compound  method  remark  work of separation [J/m²]
molybdenum(110)/tungsten disulfide (0001) interface  ML-r2SCAN+rVV10  this method failed a lab check  1.44
iron(110)/gallium phosphide (111)B interface  ML-r2SCAN+rVV10  this method failed a lab check  3.07
P213 CoSi(100) on C2/m Ga2O3(100), fit 2  ML-r2SCAN+rVV10  this method failed a lab check  1.07
YGa2(0001)/AlInN2(100) [wurtzite (11-20)] interface  ML-r2SCAN+rVV10  this method failed a lab check  2.89
strontium chloride (110)/silicon carbide (100) [F-43m] interface  ML-r2SCAN+rVV10  this method failed a lab check  0.92
Te4O9(0001)/RuAl2(001) interface  ML-r2SCAN+rVV10  this method failed a lab check  1.67
Nb21S8(110)/hexagonal gallium nitride (0001)A interface  ML-r2SCAN+rVV10  this method failed a lab check  3.98
indium niobate (010)/Bi2GeTe4(0001) interface  ML-r2SCAN+rVV10  this method failed a lab check  0.38